Estimates, from a fitted model

Columns: ML-estimated volume per atom [Å³]; ML-estimated maximum zone-centre phonon frequency [cm⁻¹]; ML-estimated melting point [K]
KNd0.6Gd0.4S2, 27 266 1777
Sr5Gd8Mg4O21, 13.7 650 2209
NaRbH$_{4}$C$_{5}$O$_{7}$, 11.4 2742 575
Ca$_{2}$GeB$_{2}$O$_{7}$, 10.5 1158 1697
ZrLaH5Ge6I4O2, 24 1740 827
LiAgTeSe3, 24 299 695
CuO2F6 (P-1), 13.2 980 282
Nb$_{7}$Ga$_{6}$C$_{3}$, 14.7 621 1794